Estimates for ideal, clean interfaces

| Formula | Functional | Remark | Result |
|---|---|---|---|
| Y<sub>2</sub>BiO<sub>2</sub>(001)/CaZnF<sub>4</sub>(001) interface | ML-predicted r2SCAN+rVV10 | this method failed a lab check: work of separation | separation work 2.6 J m⁻² |
| PdCoO<sub>2</sub>(0001)/KErTe<sub>2</sub>(10-14) interface | ML-predicted r2SCAN+rVV10 | this method failed a lab check: work of separation | separation work 2.26 J m⁻² |
| P63/mmc Ti2AlC(0001) on R-3 MgPSe3(0001) | ML-predicted r2SCAN+rVV10 | this method failed a lab check: work of separation | separation work 3.26 J m⁻² |
| Cr(110) deposited on RuO<sub>2</sub>(101) | ML-predicted r2SCAN+rVV10 | this method has passed no lab check, and failed one on pairs that react | ideal work of separation (W<sub>sep</sub>) 4.46 J m⁻² |
| V(110)/HfSe<sub>3</sub>(001) interface | ML-predicted r2SCAN+rVV10 | this method failed a lab check: work of separation | separation work 2.58 J m⁻² |
| RuP<sub>2</sub>(010)/KI(100) interface | ML-predicted r2SCAN+rVV10 | - | separation work 0.37 J m⁻² |
| P3121 BaZnO2(01-12) on Ibam SiSe2(010) | ML-predicted r2SCAN+rVV10 | - | separation work 0.46 J m⁻² |
| ScPt<sub>3</sub>(100)/MoN(10-10) interface | ML-predicted r2SCAN+rVV10 | - | separation work 3.89 J m⁻² |
| YSe(100)/body-centered cubic W(100) interface | ML-predicted r2SCAN+rVV10 | - | separation work 1.96 J m⁻² |
| CuS<sub>2</sub>(110)/BaHCl(101) interface | ML-predicted r2SCAN+rVV10 | this method failed a lab check: work of separation | separation work 0.62 J m⁻² |
| TiAl(101) on NaF(110) (rock salt structure) | ML-predicted r2SCAN+rVV10 | this method failed a lab check: a work of adhesion's change between two substrates | ideal work of separation (W<sub>sep</sub>) 0.77 J m⁻² |
| Ce(111) deposited on TiSi-terminated Ti<sub>5</sub>Si<sub>3</sub>(10−11) | ML-predicted r2SCAN+rVV10 | this method has passed no lab check, and failed one on pairs that react | ideal work of separation (W<sub>sep</sub>) 2.83 J m⁻² |
| Nb<sub>5</sub>B<sub>6</sub>(010)/PrOBr(001) interface | ML-predicted r2SCAN+rVV10 | this method failed a lab check: work of separation | separation work 0.74 J m⁻² |
| Ni<sub>3</sub>Sn<sub>4</sub>(20-1)/GaAs(111)A interface | ML-predicted r2SCAN+rVV10 | this method failed a lab check: work of separation | separation work 1.39 J m⁻² |
| Zn(10-10)/Pd(111) interface | ML-predicted r2SCAN+rVV10 | - | separation work 4.12 J m⁻² |
| Ni<sub>3</sub>N(11-21)/TlBiS<sub>2</sub>(0001) interface | ML-predicted r2SCAN+rVV10 | this method failed a lab check: work of separation | separation work 0.87 J m⁻² |
| HoTl(110)/MgH<sub>2</sub>(110) interface | ML-predicted r2SCAN+rVV10 | this method failed a lab check: work of separation | separation work 1.15 J m⁻² |
| orthorhombic Ag2BaSnSe4(010) on a cubic PbS(111) substrate | ML-predicted r2SCAN+rVV10 | - | separation work 0.38 J m⁻² |
| Pt(111) on Li-ended LiAlO2(101) (γ-LiAlO2 structure) | ML-predicted r2SCAN+rVV10 | this method failed a lab check: a work of adhesion's change between two substrates | ideal work of separation (W<sub>sep</sub>) 0.82 J m⁻² |
| Mo<sub>2</sub>C(010)/SnO<sub>2</sub>(100) interface | ML-predicted r2SCAN+rVV10 | this method failed a lab check: work of separation | separation work 2.72 J m⁻² |
| CaWO<sub>4</sub>(001)/BiOF(001) interface | ML-predicted r2SCAN+rVV10 | - | separation work 0.78 J m⁻² |
| AgMg(110) on N-ended Ta2N(−12−11) (ε-Fe2N structure) | ML-predicted r2SCAN+rVV10 | this method has passed no lab check, and failed one on pairs that react | ideal work of separation (W<sub>sep</sub>) 2.01 J m⁻² |
| Pt<sub>2</sub>Ge<sub>3</sub>(100)/NdMg<sub>2</sub>(111) interface | ML-predicted r2SCAN+rVV10 | - | separation work 3.12 J m⁻² |
| P63/mmc V2GaC(0001) on P-3m1 MgBe2N2(0001) | ML-predicted r2SCAN+rVV10 | this method failed a lab check: work of separation | separation work 3.92 J m⁻² |